Surrogate-model predictions

We ran surrogate r²SCAN on migration of the Ag interstitial in cuprite cuprous oxide (singly positive) and found that its migration barrier is 0.3 eV.
We ran ML-r²SCAN on migration of the Co interstitial in anatase titanium dioxide (doubly positive) and found that its migration barrier is 0.78 eV.